Learned estimates of DFT results for possibly hypothetical materials (not first-principles results).

Calculations on Cu3SbOSe3 (Cm) with ML-r²SCAN yield a vibrational free energy at 298 K of -33 meV/atom.

Calculations on K2Ba(CO3)2 (R-3m) (at 300 K) with ML-r²SCAN yield a κL of 0.90 W/(m·K).